Machine-learning estimates, not calculations

## C [Fd-3m], interstitial Co next to interstitial Li
surrogate HSE results
remark: shallow levels aren't counted
(+1/+2) charge transition level below the CBM: 3.04 eV

## rutile TiO$_2$ [P4$_2$/mnm, tetragonal], Ru$_{\mathrm{i}}$ migration, charge state +1
estimated r²SCAN results
migration barrier: 1.47 eV

## bixbyite In2O3 [Ia-3], Fe on In's site next to Y on In's site
ML-predicted HSE results
pair binding energy for neutral defects (positive = bound): 0.07 eV

## antiferrodistortive SrTiO$_3$, complex of K at an interstitial site and substitutional Si on the Sr site
ML-predicted HSE results
remark: shallow levels aren't counted
(+2/+3) charge transition level above the VBM: 3.06 eV

## θ-Al$_2$O$_3$ [C2/m, monoclinic], Cu$_{\mathrm{i}}$ migration, charge state +2
ML-HSE results
migration barrier: 0.33 eV

## Si2N2O [Cmc21], Ca on Si's site next to F on O's site
ML-HSE results
pair binding energy for E$_F$ = E$_v$ + E$_g$/2 (positive = bound): 3.24 eV

## cubic BAs [F$\bar{4}$3m, cubic], complex of substitutional F on the As site and substitutional Be on the B site
ML-estimated HSE results
pair binding energy for Be$_{\mathrm{B}}^{-1}$ + F$_{\mathrm{As}}^{+1}$ → (Be$_{\mathrm{B}}$-F$_{\mathrm{As}}$)$^{0}$ (positive = bound): 1.78 eV

## diamond-cubic Ge [Fd-3m], In on Ge's site next to Zn on Ge's site
ML-estimated HSE results
remark: shallow levels aren't counted
(-3/-2) charge transition level above the VBM: 0.61 eV

## ordered crystalline InGaZnO$_4$ [P2/m, monoclinic], Si$_{\mathrm{i}}$ migration, charge state +2
surrogate HSE results
migration barrier: 1.26 eV

## wurtzite AlN, complex of substitutional P on the Al site and substitutional Na on the Al site
ML-HSE results
pair binding energy for neutral defects (positive = bound): 7.44 eV

## hafnium zirconium oxide HfZrO$_4$ [Pc, monoclinic], complex of an O vacancy and substitutional Al on the Zr site, ordered alloy phase
estimated HSE results
pair binding energy for Al$_{\mathrm{Zr}}^{-1}$ + V$_{\mathrm{O}}^{+1}$ → (Al$_{\mathrm{Zr}}$-V$_{\mathrm{O}}$)$^{0}$ (positive = bound): 0.7 eV

## 4H-SiC [P63mc], P on C's site next to a vacancy of Si
ML-estimated HSE results
pair binding energy for P$_{\mathrm{C}}^{+1}$ + V$_{\mathrm{Si}}^{-4}$ → (P$_{\mathrm{C}}$-V$_{\mathrm{Si}}$)$^{-3}$ (positive = bound): 3.77 eV

## zinc-blende GaP [F$\bar{4}$3m, cubic], Mo$_{\mathrm{i}}$ migration, charge state +4
ML-predicted r²SCAN results
migration barrier: 1.81 eV

## hexagonal BN, complex of substitutional Zn on the B site and substitutional K on the B site
ML-predicted HSE results
pair binding energy for K$_{\mathrm{B}}^{0}$ + Zn$_{\mathrm{B}}^{-1}$ → (K$_{\mathrm{B}}$-Zn$_{\mathrm{B}}$)$^{-1}$ (positive = bound): 1.27 eV

## wurtzite GaN [P63mc], Se on N's site next to W on Ga's site
ML-HSE results
pair binding energy for Se$_{\mathrm{N}}^{+1}$ + W$_{\mathrm{Ga}}^{+3}$ → (Se$_{\mathrm{N}}$-W$_{\mathrm{Ga}}$)$^{+4}$ (positive = bound): -1.7 eV

## monoclinic HfO$_2$, complex of interstitial Hf and substitutional Sn on the Hf site
surrogate HSE results
remark: shallow levels aren't counted
(-2/-1) charge transition level above the VBM: 5.26 eV